# Learned estimates of DFT results for real and hypothetical materials (not simulated directly)

PbSbF6 (R-3) by ML-hybrid DFT (HSE06) => estimated electronic band gap 1.59 eV
Zn<sub>2</sub>SnO<sub>4</sub>(010) [spinel (110)] deposited on FeSe<sub>2</sub>(101) by ML-r2SCAN+rVV10 with HSE06 band edges => valence band offset (Zn<sub>2</sub>SnO<sub>4</sub> relative to FeSe<sub>2</sub>) -1.52 eV
tetragonal Zr<sub>2</sub>Ti<sub>3</sub>Zn<sub>3</sub>Co<sub>6</sub>Pd<sub>10</sub> (P4/mmm) by ML-DFT (r2SCAN) => estimated electronic band gap 0.00 eV
orthorhombic Zr<sub>5</sub>Mn (Cmcm) by ML-DFT (r2SCAN) => electron-phonon resistivity at 300 K 88 μΩ-cm
hexagonal ZnSe (zinc(II) selenide) (P6<sub>3</sub>mc), interstitial H, Δμ at the growth limit of lowest defect ΔH<sub>f</sub> by ML-r2SCAN with HSE06 band edges (remark: further charges may be stable) => formation energy (E<sub>F</sub> = E<sub>g</sub>/2) 2.17 eV
tetragonal SNb<sub>2</sub>Fe (I4/mmm) by ML-DFT (r2SCAN) => estimated electronic band gap 0.00 eV
cubic ordered Na<sub>0.25</sub>Li<sub>0.75</sub>PaO<sub>3</sub>(301) surface (Im-3), from the bulk band edges by ML-hybrid DFT (HSE06) => ionization energy 6.82 eV
interface between V<sub>3</sub>Si and CdS(0001) by ML-DFT (r2SCAN) => interface energy E<sub>int</sub> 0.24 J/m²
monoclinic K<sub>6</sub>LiY<sub>2</sub>NpSc<sub>2</sub>S<sub>12</sub>(101) surface (C2/m) by ML-r2SCAN+rVV10 => surface energy per unit area 0.51 J/m²
Ca3Sn12Se10S5 (P-1) by ML-r2SCAN+rVV10 => hole effective mass 0.37 m0
Sc3InO6 (R3), In on Sc's site by ML-DD-RSH-CAM (remark: further charges may be stable) => (+/0) donor level above the valence band 1.14 eV
monoclinic CaCe<sub>8</sub>ZrPtO<sub>20</sub> (C2), at T = 300 K by ML-r2SCAN+U => κ<sub>L</sub> (isotopically pure) 4.5 W/mK